LiAl3GeSb2 in Imm2; ML-DD-RSH-CAM with spin-orbit coupling; estimated band gap Eg: 1.01 eV
CuMg2AlS4 in I-42m; ML-DFT-HSE06; estimated band gap Eg: 3.43 eV
CaY2Al4F20 in Cmm2; ML-DFT-HSE06; estimated band gap Eg: 9.57 eV
Pb6TeO6F6 in R-3; ML-DFT-HSE06; estimated band gap Eg: 4.16 eV
TiNbSbO6 in P1; ML-DFT-HSE06; estimated band gap Eg: 3.47 eV
Ga3RhO6 in P2_1/m; ML-DFT-HSE06; estimated band gap Eg: 3.23 eV
ordered BaTe0.5Se0.25S0.25 in P2/m; ML-DFT-HSE06; estimated band gap Eg: 2.33 eV
LaNi3BAs in Cmcm; ML-DFT-HSE06; estimated band gap Eg: 0.00 eV
Cu5Hg5S3Br5O2 in P3; ML-DD-r2SCANH with spin-orbit coupling; estimated band gap Eg: 1.53 eV
La4Ga3Ge3As4N4 in P-1; ML-DFT-HSE06; estimated band gap Eg: 0.00 eV
RbYb2I5 in Cmcm; ML-DFT-HSE06; estimated band gap Eg: 3.06 eV
Li2BaSiS4 in I-42m; ML-DFT-HSE06; estimated band gap Eg: 3.65 eV